Estimates, from a fitted model

# ML-estimated band gap [eV]; ML-estimated volume per atom [Å^3]
Sr0.603Mn0.067S2 is 2.1, 23.3
Nd4(GeTe4)3 is 0.49, 30.8
Sr4TeS6 is 2.3, 26.2
Cs2Cd3Se4 is 2.7, 31.8
TlBiSeO (R-3m, #166) is 0.57, 23.3
BaGeSe3 is 2.0, 29.6
EuCdSiSe4 is 2.4, 26.7
Si0.78Ge0.22Te is 1.0, 27.9
BaLiVO4 is 3.6, 14.53
Sr3V4H4Br4O4 is 2.2, 16.25
SrTl2SiSe4 is 1.9, 28.2
Li1.92Na0.08BaSiO4 (I-42m, #121) is 6.7, 12.38
CuIn0.3Al0.7Se2 is 1.9, 22.4
SmTa0.95P0.05O4 is 4.8, 12.86
Ge0.06Pb0.9Se0.94S0.1 is 0.32, 28.3
Al0.43In0.57As (F-43m, #216) is 1.4, 25.3
CeCo4P12 (Im-3, #204) is 0.18, 14.20
Cd3Sb0.06As1.94 is 0.20, 25.5
V7Se8 is 0.8, 17.32
Se0.92P0.08 is 1.9, 28.3
Li0.5GePb1.75S3.8O0.2 is 2.1, 23.7
Si0.51Ge0.49Ru is 0.19, 13.37
Cs3NaSn3Se8 is 2.1, 34.4
CuIn0.92Al0.08Se2 is 1.1, 24.1